{"compound": "GaSe2", "space_group": "P1", "system": "H on Se's site, in the growth that favours it most", "method": "ML-r2SCAN+rVV10 with HSE06 band edges", "remark": "further charges may be stable", "defect formation energy ΔH_D,q (q = +1, E_F = E_V) [eV]": 1.01}
{"compound": "strontium tin oxide SrSn2O3", "space_group": "C2/c", "system": "indium incorporated on the tin sublattice (In_Sn), in the growth that favours it most", "method": "ML-r2SCAN with HSE06 band edges", "remark": "further charges may be stable", "defect formation energy ΔH_D,q (q = +1, E_F = E_V) [eV]": 0.48}
{"compound": "KAlSi2O6", "space_group": "C2/c", "system": "aluminum-on-silicon antisite (Al_Si), in the growth that favours it most", "method": "ML-r2SCAN with HSE06 band edges", "remark": "further charges may be stable", "defect formation energy ΔH_D,q (q = +1, E_F = E_V) [eV]": 2.06}
{"compound": "Zn3TeSe2", "space_group": "Cc", "system": "erbium incorporated on the zinc sublattice (Er_Zn), in the growth that favours it most", "method": "ML-r2SCAN+rVV10 with HSE06 band edges", "remark": "further charges may be stable", "defect formation energy ΔH_D,q (q = +1, E_F = E_V) [eV]": 0.22}
{"compound": "SiF4", "space_group": "P21/c", "system": "interstitial H, in the growth that favours it most", "method": "ML-r2SCAN with HSE06 band edges", "remark": "further charges may be stable", "defect formation energy ΔH_D,q (q = +1, E_F = E_V) [eV]": -3.37}
{"compound": "yttrium niobium oxide YNb3O9", "space_group": "C2/m", "system": "fluorine incorporated on the oxygen sublattice (F_O), in the growth that favours it most", "method": "ML-r2SCAN with HSE06 band edges", "remark": "further charges may be stable", "defect formation energy ΔH_D,q (q = +1, E_F = E_V) [eV]": -3.25}
{"compound": "strontium calcium bismuth antimonide Sr2CaBiSb", "space_group": "Cmc21", "system": "antimony vacancy (V_Sb), in the growth that favours it most", "method": "ML-r2SCAN+rVV10 with HSE06 band edges", "remark": "further charges may be stable", "defect formation energy ΔH_D,q (q = +1, E_F = E_V) [eV]": 0.71}
{"compound": "magnesium rhodium selenide MgRh2Se4", "space_group": "Fd-3m", "system": "rhodium-on-magnesium antisite (Rh_Mg), in the growth that favours it most", "method": "ML-r2SCAN with HSE06 band edges", "remark": "further charges may be stable", "defect formation energy ΔH_D,q (q = +1, E_F = E_V) [eV]": 0.05}
{"compound": "cadmium zinc oxide Cd2ZnO3", "space_group": "Imm2", "system": "chlorine incorporated on the oxygen sublattice (Cl_O), in the growth that favours it most", "method": "ML-r2SCAN with HSE06 band edges", "remark": "further charges may be stable", "defect formation energy ΔH_D,q (q = +1, E_F = E_V) [eV]": -1.32}
{"compound": "BaLaAuSeS2", "space_group": "Cmcm", "system": "strontium incorporated on the gold sublattice (Sr_Au), in the growth that favours it most", "method": "ML-r2SCAN+rVV10 with HSE06 band edges", "remark": "further charges may be stable", "defect formation energy ΔH_D,q (q = +1, E_F = E_V) [eV]": 2.06}
{"compound": "lanthanum tin sulfide La2SnS5", "space_group": "Pbam", "system": "fluorine incorporated on the sulfur sublattice (F_S), in the growth that favours it most", "method": "ML-r2SCAN with HSE06 band edges", "remark": "further charges may be stable", "defect formation energy ΔH_D,q (q = +1, E_F = E_V) [eV]": -0.12}
{"compound": "wurtz-stannite Ag2ZnSiS4", "system": "hydrogen interstitial (H_i), in the growth that favours it most", "method": "ML-r2SCAN with HSE06 band edges", "remark": "further charges may be stable", "defect formation energy ΔH_D,q (q = +1, E_F = E_V) [eV]": 0.42}
{"compound": "magnesium beryllium tin phosphide MgBeSn2P4", "space_group": "I-4", "system": "magnesium vacancy (V_Mg), in the growth that favours it most", "method": "ML-r2SCAN+rVV10 with HSE06 band edges", "remark": "further charges may be stable", "defect formation energy ΔH_D,q (q = +1, E_F = E_V) [eV]": 1.62}
{"compound": "Ga2S3", "space_group": "C2/m", "system": "Mg on Ga's site, in the growth that favours it most", "method": "ML-r2SCAN+rVV10 with HSE06 band edges", "remark": "further charges may be stable", "defect formation energy ΔH_D,q (q = +1, E_F = E_V) [eV]": 0.97}
{"compound": "Ge4Se9", "space_group": "Pca21", "system": "fluorine incorporated on the selenium sublattice (F_Se), in the growth that favours it most", "method": "ML-r2SCAN+rVV10 with HSE06 band edges", "remark": "further charges may be stable", "defect formation energy ΔH_D,q (q = +1, E_F = E_V) [eV]": 0.35}
{"compound": "SrYAgSe3", "space_group": "P21/m", "system": "Cr on Y's site, in the growth that favours it most", "method": "ML-r2SCAN+rVV10 with HSE06 band edges", "remark": "further charges may be stable", "defect formation energy ΔH_D,q (q = +1, E_F = E_V) [eV]": 1.07}
{"compound": "CdGa4As4Se", "space_group": "R3m", "system": "samarium incorporated on the cadmium sublattice (Sm_Cd), in the growth that favours it most", "method": "ML-r2SCAN with HSE06 band edges", "remark": "further charges may be stable", "defect formation energy ΔH_D,q (q = +1, E_F = E_V) [eV]": 1.04}
{"compound": "silver zinc phosphate (AgZnPO4)", "space_group": "P21/c", "system": "native silver interstitial (Ag_i), in the growth that favours it most", "method": "ML-r2SCAN with HSE06 band edges", "remark": "further charges may be stable", "defect formation energy ΔH_D,q (q = +1, E_F = E_V) [eV]": -1.10}
{"compound": "Sn2TeSe", "space_group": "Pm", "system": "hydrogen interstitial (H_i), in the growth that favours it most", "method": "ML-r2SCAN+rVV10 with HSE06 band edges", "remark": "further charges may be stable", "defect formation energy ΔH_D,q (q = +1, E_F = E_V) [eV]": 1.63}
{"compound": "intermetallic Zr2Ni2AlBi", "space_group": "I-42d", "system": "bismuth vacancy (V_Bi), in the growth that favours it most", "method": "ML-r2SCAN with HSE06 band edges", "remark": "further charges may be stable", "defect formation energy ΔH_D,q (q = +1, E_F = E_V) [eV]": 3.37}
{"compound": "Na2Ge3P3", "space_group": "C2/m", "system": "hydrogen interstitial (H_i), in the growth that favours it most", "method": "ML-r2SCAN with HSE06 band edges", "remark": "further charges may be stable", "defect formation energy ΔH_D,q (q = +1, E_F = E_V) [eV]": 0.54}
{"compound": "beryllium cadmium selenide BeCd3Se4", "space_group": "I-42m", "system": "praseodymium incorporated on the cadmium sublattice (Pr_Cd), in the growth that favours it most", "method": "ML-r2SCAN with HSE06 band edges", "remark": "further charges may be stable", "defect formation energy ΔH_D,q (q = +1, E_F = E_V) [eV]": -0.20}
{"compound": "barium calcium arsenide BaCa3As4", "space_group": "C2/c", "system": "chromium incorporated on the arsenic sublattice (Cr_As), in the growth that favours it most", "method": "ML-r2SCAN+rVV10 with HSE06 band edges", "remark": "further charges may be stable", "defect formation energy ΔH_D,q (q = +1, E_F = E_V) [eV]": 1.82}
{"compound": "HgZn3Se4", "space_group": "Pmn21", "system": "Cl on Se's site, in the growth that favours it most", "method": "ML-r2SCAN+rVV10 with HSE06 band edges", "remark": "further charges may be stable", "defect formation energy ΔH_D,q (q = +1, E_F = E_V) [eV]": -0.38}